Surrogate-model predictions

At the estimated r2SCAN+rVV10 level, SnS2(0001)/LiC(101) shows an ideal work of separation (W_sep) of 0.37 J m-2.